Surrogate-model predictions

Calculations on Sn_i carrying total charge 0 in ZrSiO4 (zircon-type) with ML-HSE06 yield a rate-limiting migration barrier of 0.49 eV.